# Learned estimates of DFT results for possibly hypothetical materials

compound	symmetry	method	remark	result
AlSb(001)–VIr3 interface	-	ML-r²SCAN with HSE06 band edges	this method failed a lab check	electron barrier 1.1 eV
tetragonal Ba4As2O(001) on an orthorhombic InI(010) substrate	-	ML-r²SCAN+rVV10 with HSE06 band edges	-	valence offset (film less substrate) 0.3 eV
Lu3C2Bi	P63/mmc	ML-r2SCAN	-	formation energy -0.7 eV per atom
BaSrTb4Se4O4	P21	ML-r2SCAN	-	static dielectric constant 15